Approximate values from a learned model for known or invented materials (not simulated directly):

ML-r2SCAN predicts that tetragonal Y2PdAg3Ga4 (space group P-4m2) has a states at Fermi level of 0.49 per eV per atom.
ML-r2SCAN gives Nb2Cr3InCo3C4 (space group P4) a cohesive energy of 5.5 eV/atom.
ML-r2SCAN+rVV10 predicts that the osmium(0001)–tungsten monoboride (112) interface has a spacing of 1.7 Å.
ML-r2SCAN gives Ba8Hf3Sn5O24 (space group I41/a) a density of 7.5 g/cm³.
ML-r2SCAN predicts that orthorhombic ScMnCu (space group Pmc21) has a lead of parallel spins over the best other order of -94 meV per magnetic atom.
ML-r2SCAN gives Cu2Al2O5 (space group P-1) a vibrational free energy (50 K) of 77 meV/atom.
ML-r2SCAN predicts that monoclinic ordered LiYMg0.5Zn3.5P2O11 (space group P21) has an electron Frohlich coupling of 2.4.
ML-r2SCAN predicts that tetragonal Sc4Cr2O (space group I4/mmm) has an elastic constant (C12) of 45 GPa.